Q: What does ML-r2SCAN meta-GGA give for La5InSnGe3 in I-42d?
A: The optical dielectric constant (imaginary part, 633 nm) is 15.

Q: What does ML-r²SCAN with HSE06 band edges give for Ir vacancy in Sc7GeIrO8 in F-43m (in the growth that favours it most) (remark: further charges may be stable)?
A: The E_form at the VBM (q = +1) is 0.8 eV.

Task: estimate the ML-r²SCAN+rVV10 result for the (001) surface of Ag2BeSiSe4 in I-4.
Answer: offset of occupied surface levels above the VB edge 0.44 eV

Q: What does ML-r²SCAN+rVV10 and r²SCAN give for Fr2As2 in P-62m?
A: The elastic constant C11 is 30 GPa.